Machine-learning estimates, not calculations

Crystal  Method  Remark  Separation work [J/m2]
P63/mmc Cd(0001) on Fm-3m LaH2(111)  ML-estimated r²SCAN+rVV10  -  1.22
Pm-3m FeRh(100) on P63/mmc NiSb(10-11)  ML-estimated r²SCAN+rVV10  -  3.92
film of C2/m NbSb2(001) on P-31c Ti3O(0001)  ML-estimated r²SCAN+rVV10  -  3.84
film of P6/mmm HfB2(0001) on Fddd RuGa2(001)  ML-estimated r²SCAN+rVV10  this method failed a lab check: work of separation  4.75
film of F-43m HfPdSn(100) on F-43m GaN(100)  ML-estimated r²SCAN+rVV10  -  4.01
Fm-3m Rh2P(100) on P4/nmm PrOCl(001)  ML-estimated r²SCAN+rVV10  this method failed a lab check: work of separation  1.03
P42/nmc ZrO2(101) on Cmcm CaPtO3(010)  ML-estimated r²SCAN+rVV10  -  1.33
film of P4/mbm V3B2(201) on I4/mmm HfH2(112)  ML-estimated r²SCAN+rVV10  -  3.47
R-3m Sb(0001) on Pm-3m HoTl(110)  ML-estimated r²SCAN+rVV10  -  1.13
film of P4/nmm Ta2Se(001) on Fm-3m Cu(100)  ML-estimated r²SCAN+rVV10  -  1.09
film of Fm-3m Au(100) on P63/mmc Ti(0001)  ML-estimated r²SCAN+rVV10  -  4.31
film of I4/mcm Ir3Si(101) on I4/mcm V5Si3(110)  ML-estimated r²SCAN+rVV10  -  5.39